Machine-learning estimates, not calculations

TaSb2 (10-1)/PrCd (111) by ML-r2SCAN+rVV10 => interface separation energy 1.98 J m⁻²
Ag2BaS2 (10-11)/WS2 (0001) by ML-r2SCAN+rVV10 => interface separation energy 0.45 J m⁻²
P63/mmc Ti(0001) on I4/mmm Tb2O2Te(103) by ML-r2SCAN+rVV10 (remark: this method failed a lab check: work of separation) => interface separation energy 2.25 J m⁻²
Pa-3 PdAs2(110) on I-43m Li3NbO4(110) by ML-r2SCAN+rVV10 (remark: this method failed a lab check: work of separation) => interface separation energy 0.61 J m⁻²
Pd2B (101)/In (101) by ML-r2SCAN+rVV10 => interface separation energy 2.19 J m⁻²
Pd (111)/tetragonal HfO2 (101) by ML-r2SCAN+rVV10 (remark: this method failed a lab check: work of separation) => interface separation energy 1.4 J m⁻²
Li2S (110)/SrAu2O4 (110) by ML-r2SCAN+rVV10 => interface separation energy 1.57 J m⁻²
P42/mnm Ti2N(110) on Cmcm BaPd(010) by ML-r2SCAN+rVV10 => interface separation energy 1.64 J m⁻²
DyH2 (110)/V8N (100) by ML-r2SCAN+rVV10 => interface separation energy 2.46 J m⁻²
Ba (110) in contact with Ti-terminated Ti2GaC (0001) by ML-r2SCAN+rVV10 (remark: this method has passed no lab check, and failed one on pairs that react) => work of interfacial separation per unit area 1.78 J m⁻²
I4/mmm NbGa3(001) on P-3m1 Tm2O2S(0001) by ML-r2SCAN+rVV10 (remark: this method failed a lab check: work of separation) => interface separation energy 1.4 J m⁻²
V3Ge (111)/V3Si (100) by ML-r2SCAN+rVV10 => interface separation energy 4.53 J m⁻²
Li2Se (110)/Rh2S3 (100) by ML-r2SCAN+rVV10 => interface separation energy 0.84 J m⁻²
ErMg (100)/HfMo2 (100) by ML-r2SCAN+rVV10 => interface separation energy 4.05 J m⁻²
Pa (101)/ZrSiO4 (110) by ML-r2SCAN+rVV10 (remark: this method failed a lab check: work of separation) => interface separation energy 1.94 J m⁻²
I4/mcm Hf2Ge(101) on Pmmn RuB2(110) by ML-r2SCAN+rVV10 => interface separation energy 3.53 J m⁻²
NbAs2 (20-1)/NbRh3 (100) by ML-r2SCAN+rVV10 => interface separation energy 3.58 J m⁻²
P4132 Ta3Al2C(100) on Pnnm NiSb2(010) by ML-r2SCAN+rVV10 => interface separation energy 2.46 J m⁻²
CaMnO3 (010)/Si3Ge (110) [diamond structure (100)] by ML-r2SCAN+rVV10 => interface separation energy 2.87 J m⁻²
Pm-3m ZrIr3(100) on F-43m AlP(100) by ML-r2SCAN+rVV10 (remark: this method failed a lab check: work of separation) => interface separation energy 4.45 J m⁻²
Ta5Ge3 (110)/V3Sb (100) by ML-r2SCAN+rVV10 => interface separation energy 4.31 J m⁻²
Bi (0001)/LaOF (100) by ML-r2SCAN+rVV10 (remark: this method failed a lab check: work of separation) => interface separation energy 0.37 J m⁻²
Al (111) in contact with LaScO3 (010) by ML-r2SCAN+rVV10 (remark: this method failed a lab check: a work of adhesion's change between two substrates) => work of interfacial separation per unit area 1.36 J m⁻²
R3m NiS(02-21) on Pm-3m ScPt(110) by ML-r2SCAN+rVV10 => interface separation energy 2.47 J m⁻²
YbSi2 (11-21)/Cr3C (010) by ML-r2SCAN+rVV10 => interface separation energy 4.84 J m⁻²
WSi2 (110)/SrRuO3 (010) by ML-r2SCAN+rVV10 => interface separation energy 2.93 J m⁻²
Rh (100)/Ge (100) by ML-r2SCAN+rVV10 (remark: this method failed a lab check: work of separation) => interface separation energy 3.31 J m⁻²
TbHg (110)/Ti6Ge5 (110) by ML-r2SCAN+rVV10 => interface separation energy 2.51 J m⁻²
Au (001) in contact with Sn-terminated Ti2SnC (0001) by ML-r2SCAN+rVV10 (remark: this method has passed no lab check, and failed one on pairs that react) => work of interfacial separation per unit area 2.13 J m⁻²
Pm-3m ZrRh3(111) on C2/m Pt3Si(11-1) by ML-r2SCAN+rVV10 => interface separation energy 4.6 J m⁻²
Pd2Ge (11-21)/Cr2AlC (0001) by ML-r2SCAN+rVV10 => interface separation energy 4.05 J m⁻²
Hf (0001) in contact with PtSi (011) by ML-r2SCAN+rVV10 (remark: this method has passed no lab check, and failed one on pairs that react) => work of interfacial separation per unit area 3.8 J m⁻²